Surrogate-model predictions

{"formula": "Fm-3m GeTe(110) on P4/nmm LaOF(001)", "xc": "estimated r2SCAN+rVV10", "work of separation [J/m²]": 0.44}
{"formula": "PtAl(110) (P213) on a NiSb(0001) (P63/mmc) substrate", "xc": "estimated r2SCAN+rVV10", "work of separation [J/m²]": 3.1}
{"formula": "LaSn3(100) (Pm-3m) on a Pt2Ge(10-11) (P-62m) substrate", "xc": "estimated r2SCAN+rVV10", "work of separation [J/m²]": 2.7}
{"formula": "Sc5Si3(0001) (P63/mcm) on a PtSn2(111) (Fm-3m) substrate", "xc": "estimated r2SCAN+rVV10", "work of separation [J/m²]": 2.6}
{"formula": "Fm-3m TaC(100) on Pnnm NiSb2(101)", "xc": "estimated r2SCAN+rVV10", "work of separation [J/m²]": 1.21}
{"formula": "interface between Cu(001) and WSi2(001)", "xc": "estimated r2SCAN+rVV10", "remark": "this method has passed no lab check, and failed one on pairs that react", "work of separation [J/m²]": 3.38}
{"formula": "Cr3Si(100) (Pm-3n) on a ThOTe(001) (P4/nmm) substrate", "xc": "estimated r2SCAN+rVV10", "remark": "this method failed a lab check: work of separation", "work of separation [J/m²]": 1.07}
{"formula": "Sr(111) on PbO(001) (litharge structure)", "xc": "estimated r2SCAN+rVV10", "remark": "this method failed a lab check: a work of adhesion's change between two substrates", "work of separation [J/m²]": 0.43}
{"formula": "SrTl(111) (Pm-3m) on a CaSc2O4(001) (Pnma) substrate", "xc": "estimated r2SCAN+rVV10", "remark": "this method failed a lab check: work of separation", "work of separation [J/m²]": 0.93}
{"formula": "C2/m CuAl(10-1) on P63/mmc Ti3AlC2(0001)", "xc": "estimated r2SCAN+rVV10", "work of separation [J/m²]": 3.72}
{"formula": "CuInTe2(110) (I-42d) on a ScNiBi(110) (F-43m) substrate", "xc": "estimated r2SCAN+rVV10", "work of separation [J/m²]": 1.68}
{"formula": "V3Ge(100) (Pm-3n) on a NdCd(111) (Pm-3m) substrate", "xc": "estimated r2SCAN+rVV10", "work of separation [J/m²]": 2.79}
{"formula": "InTe(100) (Fm-3m) on a KZnF3(110) (Pm-3m) substrate", "xc": "estimated r2SCAN+rVV10", "remark": "this method failed a lab check: work of separation", "work of separation [J/m²]": 0.38}
{"formula": "Pm-3m PdCu3(100) on Pa-3 PdAs2(100)", "xc": "estimated r2SCAN+rVV10", "work of separation [J/m²]": 2.5}
{"formula": "Pt3Sn(111) on TaSi2(0001) (C40 structure)", "xc": "estimated r2SCAN+rVV10", "remark": "this method has passed no lab check, and failed one on pairs that react", "work of separation [J/m²]": 3.86}
{"formula": "I41md NbP(001) on P-6m2 WC(11-20)", "xc": "estimated r2SCAN+rVV10", "work of separation [J/m²]": 4.32}
{"formula": "Os(0001) (P63/mmc) on a NbSb2(20-1) (C2/m) substrate", "xc": "estimated r2SCAN+rVV10", "work of separation [J/m²]": 2.91}
{"formula": "SrTl(110) (Pm-3m) on a NbTe4(100) (P4/mcc) substrate", "xc": "estimated r2SCAN+rVV10", "work of separation [J/m²]": 1.14}
{"formula": "AlB2(10-12) (P6/mmm) on a Pd(110) (Fm-3m) substrate", "xc": "estimated r2SCAN+rVV10", "work of separation [J/m²]": 4.56}
{"formula": "HfSi(210) (Pnma) on a VN(100) (Fm-3m) substrate", "xc": "estimated r2SCAN+rVV10", "work of separation [J/m²]": 2.04}
{"formula": "HfZrO4(001) (P21) [ferroelectric hafnia (100)] on a PtS(101) (P42/mmc) substrate", "xc": "estimated r2SCAN+rVV10", "work of separation [J/m²]": 0.89}
{"formula": "TiAl3(112) (I4/mmm) on an YSe(100) (Fm-3m) substrate", "xc": "estimated r2SCAN+rVV10", "work of separation [J/m²]": 1.41}
{"formula": "P63/mmc PdTe(10-10) on Pnnm PtGe2(010)", "xc": "estimated r2SCAN+rVV10", "work of separation [J/m²]": 1.54}
{"formula": "ThIr5(10-10) (P6/mmm) on a MoO2(100) (P42/mnm) substrate", "xc": "estimated r2SCAN+rVV10", "work of separation [J/m²]": 2.48}
{"formula": "Sb(0001) on TaN-ended Ta2N(10−11) (ε-Fe2N structure)", "xc": "estimated r2SCAN+rVV10", "remark": "this method has passed no lab check, and failed one on pairs that react", "work of separation [J/m²]": 1.48}
{"formula": "Cu3Al(100) (Pmmn) on a NbAs2(20-1) (C2/m) substrate", "xc": "estimated r2SCAN+rVV10", "work of separation [J/m²]": 2.41}
{"formula": "ThNi2(10-10) (P6/mmm) on a ZrTe3(001) (P21/m) substrate", "xc": "estimated r2SCAN+rVV10", "work of separation [J/m²]": 2.25}
{"formula": "Pmmn TaNi3(001) on Pm-3m ThTe(110)", "xc": "estimated r2SCAN+rVV10", "work of separation [J/m²]": 2.94}
{"formula": "PbBrF(001) (P4/nmm) on a CdTe(100) (F-43m) substrate", "xc": "estimated r2SCAN+rVV10", "work of separation [J/m²]": 0.2}
{"formula": "Pm-3m TiTc(100) on Pbam Y4C5(100)", "xc": "estimated r2SCAN+rVV10", "work of separation [J/m²]": 2.36}
{"formula": "Pm-3m AuZn(110) on Pmmn RuB2(100)", "xc": "estimated r2SCAN+rVV10", "work of separation [J/m²]": 2.72}
{"formula": "interface between Be(0001) and α-cristobalite-type SiO2(101)", "xc": "estimated r2SCAN+rVV10", "remark": "this method failed a lab check: a work of adhesion's change between two substrates", "work of separation [J/m²]": 0.27}